Estimates, from a fitted model

For each compound: ML-estimated C11 [GPa]; ML-estimated enthalpy of formation [eV/atom]
Li0.98Ag0.02Br 39.3 -1.8
tricesium hexafluoroscandate (Cs3ScF6) 50 -3.6
Pb0.32Ge0.68O2 279 -1.6
Mn6SbRh7O25 347 -1.4
Mo3Sb5.55Te1.45 179 -0.16
aluminium orthovanadate (AlVO4) 253 -2.8
DyRu2As2 237 -0.79
Tl3CBr3Cl3 23.1 -0.76
SrH2S2 (P-3m1, trigonal) 39.4 -1.1
Ru0.8V0.2 428 -0.07
BaSi6Pt6 248 -0.75
Al0.8Pt6.1936Ni0.1264Ir0.88 (Pm-3m, cubic) 335 -0.24
GaHf4Nd 136 -0.32
Al0.76Ti0.04Co6.32W0.88 282 -0.09
Pd2.1888Co0.8512Al0.88Ta0.08 228 -0.49
Ag0.86Au0.14 137 -0.03